Neural-network predictions for real and hypothetical materials.

Q: What does ML-r²SCAN+rVV10 give for monoclinic Na2YBiTe4 [P2/m, no. 10] (absolute temperature 300 K)?
A: The c-axis phonon thermal conductivity kph is 1.09 W/m-K.

Q: What does ML-r²SCAN+rVV10 give for BaTe2 [C2/c] (at 300 K)?
A: The c-axis phonon thermal conductivity kph is 1.23 W/m-K.